These calculated values have been blurred a little, so none is exact.

With exchange and correlation described by approximate HSE06 + spin-orbit coupling, the hole barrier from the first layer into the second for the Si0.25Ge0.6875Sn0.0625/Ge heterojunction, strained to Ge (001) is -0.20 eV.
Approximate HSE06 + spin-orbit coupling | the Ge/Si0.75Ge0.15625Sn0.09375 heterojunction, strained to Ge (001) | hole barrier from the first layer into the second | about 0.5 eV
Entry for the Si1−xGex (x = 0.1875)/Si heterojunction, strained to Si (001): approximate HSE06 + spin-orbit coupling hole barrier from the first layer into the second = 0.3 eV.
The hole barrier from the first layer into the second for GaAs0.0625Sb0.9375/InAs on GaSb(001), according to approximate HSE06 + spin-orbit coupling, is 0.52 eV.
If approximate HSE06 + spin-orbit coupling is used for GaSb/Hg0.0625Cd0.9375Se on GaSb(110), the resulting hole barrier from the first layer into the second is 1.48 eV.
The table lists the approximate HSE06 + spin-orbit coupling hole barrier from the first layer into the second for the In0.375Al0.5Ga0.125As/AlAs1−xSbx (x = 0.6875) heterojunction, strained to InP (001) as about -0.38 eV.
For the PbTiO3/KTaxNb1−xO3 (x = 0.5) heterojunction, strained to PbTiO3 (001), we find the approximate dielectric-dependent hybrid + spin-orbit coupling hole barrier from the first layer into the second to be about 1.35 eV.
The approximate HSE06 + spin-orbit coupling number for the hole barrier from the first layer into the second of the CdxMg1−xS (x = 0.125)/MgS heterojunction, strained to ZnSe (001) is 0.46 eV.
Estimated hole barrier from the first layer into the second for the GaAs/Al0.3125Ga0.6875As0.8125P0.1875 heterojunction, strained to GaAs (110) (approximate HSE06 + spin-orbit coupling): 0.29 eV.
The approximate HSE06 + spin-orbit coupling number for the hole barrier from the first layer into the second of In0.8125Ga0.1875As/Al0.375Ga0.625As0.1875Sb0.8125 on InAs(110) is about -0.18 eV.
In the case of the In0.0625Al0.4375Ga0.5N/InxGa1−xN (x = 0.1875) heterojunction, strained to GaN (10−10) (remark: this method failed a lab check: barrier for holes), the hole barrier from the first layer into the second from approximate HSE06 + spin-orbit coupling is about -0.47 eV.
Density functional theory with approximate HSE06 + spin-orbit coupling puts the hole barrier from the first layer into the second for Si/Si0.59375Ge0.40625 on Si0.75Ge0.25(001) at -0.3 eV.
For Si0.46875Ge0.5Sn0.03125/Ge on Ge(110), the hole barrier from the first layer into the second expected from approximate HSE06 + spin-orbit coupling is -0.24 eV.
Checked the approximate HSE06 + spin-orbit coupling hole barrier from the first layer into the second for In0.6875Al0.0625Ga0.25As0.625P0.375/InP on InP(001) and got about 0.08 eV.
The hole barrier from the first layer into the second for the GaN/InxGa1−xN (x = 0.375) heterojunction, strained to ZnO (0001) (remark: this method failed a lab check: barrier for holes), according to approximate HSE06 + spin-orbit coupling, is about -0.08 eV.
